Estimates, from a fitted model

Table. ML-estimated ionization energy [eV].
CF₆NSnCl₃ | 9.28